A fitted model's guesses for known or invented materials:

When In0.4375Al0.1875Ga0.375As0.625P0.375/AlAs0.6875P0.3125 on AlAs(001) is calculated with ML-HSE06 + spin-orbit coupling (remark: this method failed a lab check), the barrier height for electrons going from In$_{0.4375}$Al$_{0.1875}$Ga$_{0.375}$As$_{0.625}$P$_{0.375}$ to AlAs$_{0.6875}$P$_{0.3125}$ is -0.04 eV.
We ran ML-DFT (r2SCAN) on Zn$_3$Al$_2$Ge$_3$P$_8$ [P$\bar{4}$] (at T = 300 K) and found that its κ$_L$ (isotopically pure) is 35 W/(m·K).
We ran ML-DFT (r2SCAN) on the (210) facet of Ru$_6$AlSi [Pm$\bar{3}$] and found that its E$_{surf}$ is 2.37 J m⁻².
We ran ML-DFT (r2SCAN) on the (01$\bar{1}$) facet of NaEuP$_3$O$_9$ [P$\bar{1}$] (from the bulk band edges) and found that its E$_{vac}$ − E$_{VBM}$ is 3.55 eV.
We ran an ML model of a calculation of effective masses (r²SCAN on HSE06's structure, without spin-orbit coupling) on Li$_8$Ta$_2$O$_9$ [P$\bar{1}$] and found that its average hole effective mass is 4.6 m_0.
We ran ML-r²SCAN with HSE06 band edges on a film of RhO$_2$ on β-Ga$_2$O$_3$ (001) (remark: this method failed a lab check) and found that its electron Schottky barrier is 2.04 eV.
We ran ML-r²SCAN+rVV10 with HSE06 band edges on ThOTe (001) (P4/nmm) deposited on CaSO$_4$ (010) (Cmcm) and found that its barrier height for holes going from ThOTe to CaSO$_4$ is 3.19 eV.
We ran ML-DFT (r2SCAN) on non-crystalline FeAlB (atomic ratio Fe:Al:B = 47:21:32) (remark: a learned potential made the glass; the modulus is about 15% above a fully relaxed glass's) and found that its Young's modulus E is 193 GPa.
When the (11$\bar{2}$0) facet of Li$_4$Ga$_2$Mn [R$\bar{3}$m] is calculated with ML-DFT (r2SCAN), the work function Φ is 3.65 eV.
We ran ML-DFT (r2SCAN) on the (001) facet of BaNi$_2$Sb$_2$ [I4/mmm] and found that its E$_{surf}$ is 0.65 J m⁻².
We ran ML-hybrid DFT (HSE06) on RbBaNbO4 [Pnma] and found that its high-frequency dielectric constant is 3.01.
When Ag$_2$CdGeTeS$_3$ [Cm] is calculated with ML-DFT (r2SCAN), the high-frequency dielectric constant ε$_∞$ (r2SCAN) is 7.75.
When CsClO$_4$ [Pnma] (at T = 300 K) is calculated with ML-DFT (r2SCAN), the κ$_L$ (isotopically pure) is 0.63 W/(m·K).
We ran ML-DFT (r2SCAN) on a film of YIn on AlSb (001) and found that its interface energy is -0.35 J m⁻².
We ran ML-DFT (r2SCAN) on a dilute Mo solute in Ru [P63/mmc] and found that its heat of solution ΔH$_{sol}$ from the pure element is -0.24 eV.
We ran ML-r²SCAN with HSE06 band edges on a film of NbB on AlN (0001) (remark: this method failed a lab check) and found that its electron Schottky barrier is 2.79 eV.
When Rb$_2$Pt(PaO$_3$)$_6$ [R$\bar{3}$] is calculated with ML-DFT (r2SCAN), the effective mass of holes is 4.0 m_0.
We ran ML-r²SCAN+rVV10 with HSE06 band edges on a Zr (0001) coating on TiO2-ended BaTiO$_3$ (001) and found that its electron Schottky barrier is -0.06 eV.
When In and Zr on each other's sites in MnInZrSe3 [Cmcm] (charge: 0) is calculated with ML-DFT (r2SCAN), the energy required to interchange two atoms on nearby lattice sites is 1.47 eV.
When Ca5GdF12 [P41] is calculated with ML-DFT (r2SCAN), the estimated band gap is 0.59 eV.
We ran ML-DFT (r2SCAN) on V$_4$MoCu$_5$ [P4/mmm] and found that its ħω_p is 4.02 eV.
When a film of YSi on H-terminated diamond (001) is calculated with ML-r²SCAN with HSE06 band edges (remark: this method failed a lab check), the electron Schottky barrier is 3.61 eV.
When the Ba$_{0.5}$Pb$_{0.5}$HfO$_3$/BaTiO$_3$ heterojunction, (001) orientation, at the in-plane lattice constant of PrScO$_3$ is calculated with an ML model of a dielectric-dependent hybrid + spin-orbit coupling (remark: this method failed a lab check), the barrier height for holes going from Ba$_{0.5}$Pb$_{0.5}$HfO$_3$ to BaTiO$_3$ is 0.22 eV.
When the InAlP (In fraction 0.5625)/InGaAs (In fraction 0.1875) heterojunction, (110) orientation, at the in-plane lattice constant of AlAs is calculated with ML-HSE06 + spin-orbit coupling (remark: this method failed a lab check), the barrier height for holes going from In$_{0.5625}$Al$_{0.4375}$P to In$_{0.1875}$Ga$_{0.8125}$As is -0.78 eV.
When GeTe (110) (Fm$\bar{3}$m)/Ta (110) (Im$\bar{3}$m), lattice match 3 is calculated with ML-r²SCAN+rVV10 (remark: this method failed a lab check), the separation work is 2.85 J m⁻².
When ZnAl$_2$SiP$_4$ [I$\bar{4}$] (temperature: 300) is calculated with ML-DFT (r2SCAN), the average lattice thermal conductivity κ$_L$ at room temperature without isotope scattering (Boltzmann transport equation, r2SCAN) is 36 W/(m·K).
When the (11$\bar{3}$) facet of LaPt$_2$Al$_3$ [C2/m] is calculated with an ML model of the study of adsorption in HSE06 (starting from r²SCAN's structures), the E$_{ads}$(F) from HSE06 is -2.10 eV.
When MgAlSiO4(OH) [P21/m] (at 300 K) is calculated with ML-DFT (r2SCAN), the κ$_L$ (isotopically pure) is 14.5 W/(m·K).
We ran ML-DFT (r2SCAN) on NaAlSe$_2$ [R$\bar{3}$m] and found that its formation enthalpy is -1.17 eV atom⁻¹.
When KMgSF [Pnma] is calculated with ML-hybrid DFT (HSE06), the estimated band gap is 4.40 eV.
When Y$_{19.9}$Pb$_{9.6}$Zr$_{5.2}$Ge$_{5.2}$O$_{60.2}$ glass is calculated with ML-r²SCAN with HSE06's shift (remark: a learned potential made the glass; this method failed a lab check), the estimated Tauc gap is 3.60 eV.
When Ca$_2$HgAs$_2$ [Cmc2$_1$] is calculated with ML-r²SCAN+rVV10, the effective mass of holes is 0.38 m_0.